Estimated by a model fitted to DFT

Calculations on Mo₂N(100) (I4₁/amd)/HfH₂(101) (I4/mmm) with ML-predicted r2SCAN+rVV10 yield a work of separation of 3.2 J/m². With ML-predicted r2SCAN+rVV10, we obtain for NiSb(0001) (P6₃/mmc)/ErMg(111) (Pm3̄m) a work of separation of 3.2 J/m².